Compound, Functional, n-type barrier height [eV]
Au(111) on MgSiN2(010) (β-NaFeO2 structure), ML-r2SCAN+rVV10 with HSE06 band edges, 3.34
Cu(111) bonded to TeO₂(100) (paratellurite structure), ML-r2SCAN+rVV10 with HSE06 band edges, 1.73
Na(110) bonded to CaMoO₄(001) (scheelite structure), ML-r2SCAN+rVV10 with HSE06 band edges, 0.23
Ir(111) bonded to BaF₂(111) (fluorite structure), ML-r2SCAN+rVV10 with HSE06 band edges, 4.20
V(110) on LaAlO3(10−10) (rhombohedral perovskite structure), ML-r2SCAN+rVV10 with HSE06 band edges, 1.37
Ir(001) bonded to WO₃(010) (monoclinic tungsten trioxide structure), ML-r2SCAN+rVV10 with HSE06 band edges, 0.05
Ti(0001) bonded to YAlO₃(001) (orthorhombic perovskite structure), ML-r2SCAN+rVV10 with HSE06 band edges, 2.54
Co(0001) bonded to ThO₂(111) (fluorite structure), ML-r2SCAN+rVV10 with HSE06 band edges, 2.36
Hf(0001) on BN(110) (zinc blende structure), ML-r2SCAN+rVV10 with HSE06 band edges, 3.21
Na(110) bonded to SrMoO₄(001) (scheelite structure), ML-r2SCAN+rVV10 with HSE06 band edges, 0.31
Rh(001) on ZnO(10−10) (wurtzite structure), ML-r2SCAN+rVV10 with HSE06 band edges, 0.44
CoAl(110) bonded to SrF₂(110) (fluorite structure), ML-r2SCAN+rVV10 with HSE06 band edges, 3.42
Rh(001) on ZnTiO3(10−14) (ilmenite structure), ML-r2SCAN+rVV10 with HSE06 band edges, 1.76
Nb(110) bonded to Ga₂O₃(0001) (corundum structure), ML-r2SCAN+rVV10 with HSE06 band edges, 0.69
CuPd(110) bonded to Zr-terminated CaZrO₃(010) (orthorhombic perovskite structure), ML-r2SCAN+rVV10 with HSE06 band edges, 2.66
TiN(001) bonded to Li₃PO₄(110) (lithiophosphate structure), ML-r2SCAN+rVV10 with HSE06 band edges, 3.07
Pt(111) bonded to ZnWO₄(010) (wolframite structure), ML-r2SCAN+rVV10 with HSE06 band edges, 1.29
Ir(001) bonded to PbF₂(110) (fluorite structure), ML-r2SCAN+rVV10 with HSE06 band edges, 2.92
Ba(110) on ZrO2-ended BaZrO3(001) (cubic perovskite structure), ML-r2SCAN+rVV10 with HSE06 band edges, -0.06
Li(110) on YF3(010) (β-YF3 structure), ML-r2SCAN+rVV10 with HSE06 band edges, 2.21
W(110) bonded to SrO-terminated SrTiO₃(001) (cubic perovskite structure), ML-r2SCAN+rVV10 with HSE06 band edges, 0.05
Ru(0001) bonded to SrMoO₄(001) (scheelite structure), ML-r2SCAN+rVV10 with HSE06 band edges, 1.05
Sc(0001) bonded to NaTaO₃(120) (orthorhombic perovskite structure), ML-r2SCAN+rVV10 with HSE06 band edges, -0.12
CuPd(110) on Ti-ended CaTiO3(010) (orthorhombic perovskite structure), ML-r2SCAN+rVV10 with HSE06 band edges, 0.72
Sb(0001) bonded to AlPO₄(101̄2) (berlinite structure), ML-r2SCAN+rVV10 with HSE06 band edges, 2.64
Ag(001) bonded to Ti-terminated CaTiO₃(010) (orthorhombic perovskite structure), ML-r2SCAN+rVV10 with HSE06 band edges, 0.34
Pb(111) on Mg2SiO4(100) (olivine structure), ML-r2SCAN+rVV10 with HSE06 band edges, 3.43
In(101) bonded to GeO₂(0001) (quartz structure), ML-r2SCAN+rVV10 with HSE06 band edges, 0.19
Sb(0001) on Hf-ended SrHfO3(010) (orthorhombic perovskite structure), ML-r2SCAN+rVV10 with HSE06 band edges, 3.36
Ba(110) bonded to BeO(101̄0) (wurtzite structure), ML-r2SCAN+rVV10 with HSE06 band edges, 3.63
Mo(110) bonded to SiC(110) (zinc blende structure), ML-r2SCAN+rVV10 with HSE06 band edges, 0.55
Hf(0001) on Sr2TiO4(001) (K2NiF4 structure), ML-r2SCAN+rVV10 with HSE06 band edges, -0.28